Neural-network predictions for known or invented materials (not calculations).

crystal & symmetry & system & method & remark & charge-state transition level (0/-1) referenced to the VBM [eV] \\
\hline
La$_{3}$S$_{6}$Sb & Cmc2$_{1}$, no. 36 & Mg$_{La}$ defect & ML-r2SCAN+rVV10 with HSE06 band edges & further charges may be stable & 0.54 \\